Machine-learning estimates, not calculations

monoclinic ZrO2 (space group P21/c), P on Zr's site next to interstitial Be by estimated HSE (remark: shallow levels aren't counted) → charge-state transition level (+3/+1) referenced to the VBM 3.43 eV
4H-SiC (space group #186), interstitial N complexed with Re substituting for Si (N$_{i}$–Re$_{Si}$) by ML-HSE (remark: shallow levels aren't counted) → charge-state transition level (+1/0) referenced to the VBM 1.34 eV